Predictions of a model fitted to DFT for real and hypothetical materials

We ran ML-DFT (r2SCAN) on a (01-12)-oriented surface of cadmium strontium tantalum oxide (Cd3SrTa2O9) [P-3m1, trigonal] and found that its ionisation energy is 6.12 eV. We ran ML-DFT (r2SCAN) on the (110) surface of BiAcO3 [P21/m] and found that its ionisation energy is 4.90 eV. When a (001)-oriented surface of lithium calcium silver fluoride (LiCa2AgF6) [P-1, triclinic] is calculated with ML-DFT (r2SCAN), the ionisation energy is 5.97 eV. We ran ML-r2SCAN+rVV10 on the (110) surface of C10H14O4 [C2] and found that its ionisation energy is 5.91 eV. We ran ML-DFT (r2SCAN) on ordered Sr0.5Ca0.5F2(111) surface [Pnma, orthorhombic] and found that its ionisation energy is 8.21 eV. When a (110)-oriented surface of cesium zirconium silver sulfide (Cs7ZrAg7S9) [P2/c, monoclinic] is calculated with ML-r2SCAN+rVV10, the ionisation energy is 3.52 eV. When PbGaSbO6(0001) surface [P312, trigonal] is calculated with ML-DFT (r2SCAN), the ionisation energy is 8.02 eV. When InAgSeS(100) surface [Cc, monoclinic] is calculated with ML-r2SCAN+rVV10, the ionisation energy is 5.82 eV. We ran ML-DFT (r2SCAN) on the (210) surface of LiGaRh4O8 [F-43m] and found that its ionisation energy is 4.72 eV. When a (11-1)-oriented surface of aluminum tantalum tungsten oxide (AlTaWO7) [Cc, monoclinic] is calculated with ML-DFT (r2SCAN), the ionisation energy is 7.83 eV. We ran ML-DFT (r2SCAN) on the (100) surface of MgSnF4 [C2/c] and found that its ionisation energy is 5.97 eV. We ran ML-r2SCAN+D4 on a (10-1)-oriented surface of lanthanum erbium sulfide (LaEr3S6) [P2_1/m, monoclinic] (remark: 4f levels left out) and found that its ionisation energy is 5.99 eV.